Approximate values: calculated results with some random noise added.

The value we adopt for the approximate r2SCAN with HSE06 band edges hole barrier height of ErGa2 on Si(110) (remark: this method failed its lab check; 4f levels left out) is about 1.2 eV.
Within approximate r2SCAN with hybrid band edges, the electron barrier height for amorphous Ta0.8Hf0.2O2.4 on 4H-SiC (remark: a learned potential made the glass; this method failed a lab check: barrier for electrons) comes to 0.09 eV.
For the pairing energy for neutral defects (positive if bound) of the Si(Al)–V(Al) complex in corundum (aluminum(III) oxide) (remark: Si_Al–v_Al can rearrange into a lower defect; v_Al can rearrange into a lower defect), approximate HSE yields 7.23 eV.
The table lists the approximate r²SCAN (0/3−) defect level above the top of the valence band for the Cd(In)–V(In) complex in zinc blende indium monophosphide (remark: Cd_In–v_In(0) can rearrange into a lower defect; the host may rearrange around Cd_In–v_In(0); Cd_In–v_In can rearrange into a lower defect) as 0.8 eV.
For the migration energy barrier E_m parallel to the (0 0 1) plane for N-vacancy-assisted migration of N-site As in wurtzite aluminium nitride (P63mc, charge state +1), the approximate HSE value is about 4.66 eV.
The approximate r²SCAN number for the (2+/+) defect level above the top of the valence band of the V(O)–V(O) complex in α-aluminum(III) oxide (R-3c) is about 2.3 eV.
In approximate HSE, the pairing energy for neutral defects (positive if bound) associated with the Si(La)–V(La) complex in hexagonal lanthanum sesquioxide (remark: the host may rearrange around Si_La–v_La(0); Si_La–v_La can rearrange into a lower defect; the host may rearrange around v_La(0)) is about 4.21 eV.
Q: What is the approximate r2SCAN+rVV10 ideal work of separation for orthorhombic PdGe(011) deposited on orthorhombic Cu2GeTe3(010)? A: about 0.6 J m-2.
For the Y(Hf)–H(i) complex in zircon-type hafnium(IV) silicate, the pairing energy for neutral defects (positive if bound) expected from approximate HSE is 6.35 eV.
Approximate HSE puts the metastable (+/0) defect level below the bottom of the conduction band for the Al(Si)–La(Zr) complex in zircon (ZrSiO4) (remark: the host may rearrange around Al_Si–La_Zr(+1)) at about 5.51 eV.
With the approximate r²SCAN functional, the upper bound to the energy barrier for migration in three dimensions for Si-vacancy-assisted migration of Si-site As in C54 titanium disilicide (Fddd) works out to about 0.92 eV.
The E_seg (relative to bulk In0.5Al0.5P) obtained with approximate HSE for bismuth occupying the phosphorus site at the boundary between the In0.5Al0.5P layer and the underlying In0.5Ga0.5P(001) (1.55×10¹⁴ cm⁻²) is about -0.25 eV.
Note that the approximate HSE06+SOC segregation energy relative to the bulk for substitutional P on Si site 1 (1 Ni and 3 Si neighbors) in the film of the amorphous Ni0.50Si0.50/Si contact (sample 3) is -1.13 eV.
If you need the migration barrier for 3D diffusion for As migration by the interstitial mechanism in ZnS (F-43m, zinc-blende, charge -1), approximate HSE gives about 0.83 eV.
Approximate HSE pairing energy for neutral defects (positive if bound) for the Hf(Al)–Si(Al) complex in theta-aluminum(III) oxide: 1.7 eV.
Approximate HSE (+/0) defect level above the top of the valence band for the N(O)–Cu(i) complex in quartz (silicon(IV) oxide) (P3221): 2.86 eV.
The approximate HSE prediction for the migration barrier for 3D diffusion of migration of the S interstitial in bixbyite yttrium sesquioxide (Ia-3, charge state -2) (remark: In r2SCAN a form with the displaced host atom further from the guest, or the host further rearranged, lies up to 1.1 eV below the lowest compact form) is 1.50 eV.
System: phosphorus occupying the arsenic site at the boundary between the In0.25Ga0.75As layer and the underlying GaAs(001) (1.56×10¹⁴ cm⁻²); functional: approximate HSE; change in band lineup (In0.25Ga0.75As minus GaAs): about 0.00 eV.
